rhombohedral Pt₃TeO₆ (space group R3) / ML-HSE06 / predicted energy gap: 1.17 eV
monoclinic FeCe₂S₅ (space group C2/c) / ML-HSE06 / predicted energy gap: 1.15 eV
tetragonal LiHg₂AlTe₄ (space group I-4) / ML-HSE06 / predicted energy gap: 1.61 eV
orthorhombic Cu₃MoO₃ (space group Pmma) / ML-HSE06 / predicted energy gap: 0.00 eV
SrLu2O4 (space group Cmcm) / ML-HSE06 / predicted energy gap: 4.65 eV
monoclinic CsNdW₂O₈ (space group C2/c) / ML-HSE06 (remark: 4f levels left out) / predicted energy gap: 5.20 eV
triclinic cesium zinc phosphate (space group P1) / ML-HSE06 / predicted energy gap: 5.89 eV
monoclinic LiMgInF₆ (space group Cm) / ML-HSE06 / predicted energy gap: 7.22 eV